# Output of a DFT surrogate for known or invented materials (not first-principles results)

Q: What does ML-r²SCAN give for a (010) slab of orthorhombic TeZnSbS (space group No. 19)?
A: The surface formation energy is 0.2 J m⁻².

Task: estimate the ML-HSE06+SOC result for the interface of Ga0.875Al0.125As with Al0.375Ga0.625As0.8125Sb0.1875 (substrate: GaAs(001)) (remark: this method failed a lab check).
Answer: conduction band discontinuity ΔEc (positive if higher in Al0.375Ga0.625As0.8125Sb0.1875) 0.2 eV

Q: What does ML-r²SCAN give for a neutral O-site vacancy (V_O) in orthorhombic UNbO5 (space group No. 17) (O-rich)?
A: The formation energy is 5.0 eV.

Task: estimate the ML model of the study of adsorption in HSE06+D4 (starting from r²SCAN's structures) result for a (132) slab of orthorhombic Rh4HfSb (space group No. 63).
Answer: energy change on hydrogen adsorption using the HSE06 hybrid functional with Grimme's D4 dispersion -1.1 eV